The numbers that follow are not calculations or measurements: all are machine-learned estimates of what the specified method would give. Some random noise has been added.

The predicted binding energy (energy released when two neutral defects form a neutral pair) for Zn at a site normally held by Si and Na at a site normally held by Si in adjacent positions in the SiGe lattice, using ML-estimated HSE06, is about 0.58 eV.
For Nb at a site normally held by Ti adjacent to interstitial Ti in anatase TiO2, the ML-estimated HSE06 neutral-pair binding energy (positive when the pair is more stable than its separate neutral parts) is -0.35 eV.
For the In(101)/VC(001) (rock salt structure) boundary decorated with 4.7 atoms of Mg per square nanometre (remark: not checked against measurements), we find the ML-estimated r2SCAN relaxed adhesion energy (work per area to split the interface, minimized over which surface keeps the impurity) to be about 1.0 J/m2.
ML-estimated r2SCAN predicts the interfacial dopant segregation energy for an extra O atom between lattice sites at the interface of ScSi on SiGe(001) (remark: an idealized interface) to be -2.83 eV.
Question: For the Ta_i defect and Ta occupying one Ge site side by side in SiGe, ordered as zinc blende (the real alloy is random), what is the defect binding energy (pair and separate parts all uncharged, positive means bound) in ML-estimated HSE06? Answer: 1.71 eV.
The ML-estimated HSE06 functional places the pair dissociation energy (energy needed to split the neutral pair into isolated neutral defects) for the In-on-Al substitution and Ni at an interstitial site in adjacent positions in the rhombohedral LaAlO3 lattice at 1.1 eV.
For the relaxed work of separation (cost per unit area of detaching the film, with the impurity on the more favourable face) for Ba(110) in contact with B-ended aluminium diboride-type VB2(0001) across an interface containing S at 0.83 monolayer coverage (remark: not checked against measurements), the ML-estimated r2SCAN value is 2.15 J/m2.
Going by ML-estimated r2SCAN, the energy of segregation (dopant at the optimal interface site minus dopant in the semiconductor) for P substituting for Si at the plane of contact between K and Si(111) (remark: an idealized interface) should be -1.68 eV.
For Ti at an interstitial site at the interface of Si(111) with an overlayer of K (bcc) (remark: an idealized interface), the interfacial segregation energy (energy at the preferred interface site, taking the semiconductor interior as zero) at the ML-estimated r2SCAN level of theory is about -1.5 eV.
At the ML-estimated r2SCAN+rVV10 level, the work of adhesion (energy per area to part the interface into relaxed surfaces, leaving the impurity where the energy is lower) for Be(0001) in contact with KBr(110) (rock salt structure) across an interface containing O at an areal density of 7.7 nm^-2 (remark: this method failed a lab check: a work of adhesion's change between two substrates) is 0.4 J/m2.
ML-estimated r2SCAN relaxed separation energy per unit area for an overlayer of Ir(001) on Nb2C(01-11) (anti-CdI2 structure) with C at 0.71 monolayer coverage at the buried interface (remark: not checked against measurements): about 3.7 J/m².
This section concerns In(101) on wurtzite-type ZnO(10-10) with 2.6e14 atoms/cm² of O between them (remark: not checked against measurements), whose work of separation after relaxation in ML-estimated r2SCAN is about 1.11 J/m².
